ML-r2SCAN+rVV10 with HSE06 band edges predicts that Pm-3m ThRh3(110) on Fm-3m ZnSe(100), fit 2 (remark: this method failed a lab check) has an electron barrier of 0.0 eV.
ML-r2SCANh predicts that Cs2Al4SiP6 in P-4m2 (remark: without LO-TO splitting) has a highest zone-center phonon of 496 cm⁻¹.
ML-r2SCAN gives Ba3Hf2PtS9(001) in I4/mmm, No. 139 an ionization energy of 4.7 eV.
ML-r2SCAN predicts that Li3Mn5Co5Ge5 in I-4m2, No. 119 has a bulk modulus of 112 GPa.
ML-r2SCAN+rVV10 predicts that Sr2SBr2 in P-3m1, No. 164 has a bulk modulus of 22 GPa.
ML-r2SCAN+U predicts that AcMn2PaO8 in I-4, No. 82 (remark: without LO-TO splitting) has a highest zone-center phonon of 736 cm⁻¹.
ML-r2SCAN+rVV10 predicts that dilute substitutional boron in phosphorus (P) in Cmce, No. 64 has a heat of solution from its element of 0.9 eV.
ML-r2SCAN+rVV10 with HSE06 band edges predicts that Ca3BiN(110) (Pm-3m)/C(111) (Fd-3m) has a valence offset (film less substrate) of 2.0 eV.
ML-HSE06 predicts that EuGa14BiAs16 in P4332, No. 212 has an estimated band gap of 0.1 eV.
ML-r2SCAN+rVV10 predicts that KZnSb in P63/mmc, No. 194 (for T = 300 K) has an isotopically pure lattice thermal conductivity of 3 W/(m K).
ML-r2SCAN+U and HSE06 predicts that Sr4FeNbO8 in Cmmm, No. 65 has a static dielectric constant of 33.
ML-r2SCAN gives CaCuAlGe2 in I-4m2, No. 119 an estimated band gap of 0.0 eV.
ML-r2SCAN predicts that Co2SiNi15Ge3 in P63/mmc has a plasma frequency of 2.6 eV.
ML-r2SCAN+U gives Mg11Co8Fe2Si8VS40 in R-3m, No. 166 a bulk modulus of 77 GPa.
ML-r2SCAN predicts that the (110) surface of NbRhGe in F-43m has a surface energy of 2.4 J/m².
ML-HSE06 gives antisite strontium on the copper sublattice in SrCu2O2 in P21, No. 4 (remark: further charges may be stable) a transition level above valence band (+1/0) of 2.5 eV.
ML-HSE06 predicts that Ca2Pd4BiSb3 in P-4m2, No. 115 has an estimated band gap of 0.0 eV.
ML-r2SCAN gives Pb2HfO6 in Pbcn a formation energy of -1.9 eV per atom.
ML-r2SCAN+rVV10 gives InGa3N4(010) (Cm) [wurtzite (11-20)] grown on La4Ti3O12(10-14) (R-3) (remark: this method failed a lab check) a work of separation of 1.5 J/m².
ML-r2SCAN+rVV10 predicts that C11H9FN2O2 in P2/c has a hole mass of 8 m_e.
ML-r2SCAN+rVV10 gives BaS(100) (Fm-3m) grown on AgLaOS(001) (P4/nmm) (remark: this method failed a lab check) a work of separation of 1.1 J/m².
ML-r2SCAN gives HfSb on amorphous HfSiO4 with 2 O/nm² between them (remark: a learned potential made the glass) a unrelaxed work of separation of 1.6 J/m².
ML-r2SCAN+rVV10 predicts that Pm-3m TlCl(110) on F-43m InAs(110) (remark: this method failed a lab check) has a work of separation of 0.5 J/m².
ML-r2SCAN+rVV10 with HSE06 band edges predicts that a Nb5Si3(110) (I4/mcm)/Sm2O2Se(01-11) (P-3m1) stack (remark: this method failed a lab check; 4f levels left out) has an electron barrier of 0.7 eV.